Neural-network predictions for materials that may not exist (not first-principles results)

When a neutral O vacancy in strontium vanadium oxide (Sr2VO3) in P-3m1 (O-rich) is calculated with ML-r2SCAN+U, the formation energy is 6.60 eV.
We ran ML-r2SCAN+rVV10 on the (0001) surface of thallium strontium sulfide (Tl2SrS2) in R-3m and found that its ionization energy is 4.48 eV.
When Ca16Ni9Te4Pt3 in F-43m is calculated with ML-r2SCAN, the plasma frequency is 1.54 eV.
We ran ML-r2SCAN+rVV10 with HSE06 band edges on Mo(110) on YPO4(100) (zircon structure) and found that its electron barrier is 3.29 eV.
We ran ML-r2SCAN with HSE06 band edges on a Co vacancy in thiospinel ZnCo2S4 (in the growth that favours it most) (remark: further charges may be stable) and found that its formation energy with Fermi level in mid gap is 2.54 eV.
We ran ML-HSE06 on sodium copper platinum oxide (NaCuPt2O6) in Cmmm and found that its predicted band gap is 0.72 eV.
When scandium tantalate in I41/a is calculated with ML-r2SCAN, the hole mass is 2.44 m_e.
When the (010) surface of Mo3MnC2 in Pc is calculated with an ML model of the study of adsorption in HSE06 (starting from r2SCAN's structures), the adsorption energy of O by HSE06 is -1.42 eV.
We ran ML-r2SCAN+rVV10 with HSE06 band edges on an Al atom occupying a Mg lattice site in ordered Mg0.5Hg0.5Te in I-42d (remark: further charges may be stable) and found that its transition level above valence band (+1/0) is 1.63 eV.
We ran ML-r2SCAN with HSE06 band edges on O vacancy in Ca2ZnPdO5 in Cmc21 (remark: further charges may be stable) and found that its transition level above valence band (+1/0) is 1.13 eV.
When R-3 ZnPdF6(01-12) on P63mc AlN(10-10), fit 4 is calculated with ML-r2SCAN+rVV10 (remark: this method failed a lab check), the work of separation is 2.54 J/m².
When Zr3RuZn2 intermetallic in P4/mmm is calculated with ML-r2SCAN, the formation energy is -0.43 eV per atom.